A fitted model's guesses for possibly hypothetical materials (not first-principles results):

GaLaO2 (P63/mmc), La on Ga's site by ML-r2SCAN with HSE06 band edges (remark: further charges may be stable) -> transition level ε(0/-1) measured from the VBM 1.76 eV
RbPrZnSe3 (Cmcm), Zr on Pr's site by ML-r2SCAN with HSE06 band edges (remark: further charges may be stable; 4f levels left out) -> transition level ε(0/-1) measured from the VBM 2.76 eV
SiSnF6 (P2/c), interstitial Sn by ML-DD-RSH-CAM (remark: further charges may be stable) -> transition level ε(0/-1) measured from the VBM 5.69 eV
zinc silicon diarsenide (I-42d), substitutional vanadium on the Zn site by ML-r2SCAN with HSE06 band edges (remark: further charges may be stable) -> transition level ε(0/-1) measured from the VBM 1.66 eV